# Neural-network predictions for possibly hypothetical materials (not first-principles results)

Crystal	Space group	Functional	C13 [GPa]
TlNbO2F2	P31m, #157	ML-r2SCAN+rVV10	21
NaCoCrF6	P2_1/c, #14	ML-r2SCAN+U	48
Ir3AuGa4	P2/m, #10	ML-r2SCAN meta-GGA	142
NdNi2Ge2	R3	ML-r2SCAN meta-GGA	89
ErCuSn	P6_3mc, #186	ML-r2SCAN meta-GGA	45
La6YGa2	C2/m	ML-r2SCAN meta-GGA	19
Ti3ZnRh	C2/m, #12	ML-r2SCAN meta-GGA	95
Sr2Mg6In10NiPd	P1, #1	ML-r2SCAN meta-GGA	32
Ag3TaO4	Pmn2_1, #31	ML-r2SCAN meta-GGA	68
Sb2O2Se	R3m	ML-r2SCAN+rVV10	26
AuTaS3	Cmcm, #63	ML-r2SCAN meta-GGA	62
YInBi2	P4/mmm, #123	ML-r2SCAN+rVV10	46
Ca4Ga2Bi3O2	I4/mmm, #139	ML-r2SCAN+rVV10	24
BaMgZr7	P-31m	ML-r2SCAN meta-GGA	31
SrInNi4	Immm, #71	ML-r2SCAN meta-GGA	69
YNi3Si	P4mm, #99	ML-r2SCAN meta-GGA	122
SnV2Mo2	R-3m, #166	ML-r2SCAN meta-GGA	124
Li2Ce3Al5Ir4	Pnma, #62	ML-r2SCAN meta-GGA	75
Na3B2(PO4)3	C2/c, #15	ML-r2SCAN+U	34
Sr2LaBiF6	P2_1/c, #14	ML-r2SCAN meta-GGA	36
CrZrNO6	P4_2nm, #102	ML-r2SCAN+U	126
LaTl2In	P4/mmm, #123	ML-r2SCAN meta-GGA	37
CaRuGa	Cmcm, #63	ML-r2SCAN meta-GGA	47
La6Sc2InGa3C4	Imm2, #44	ML-r2SCAN meta-GGA	40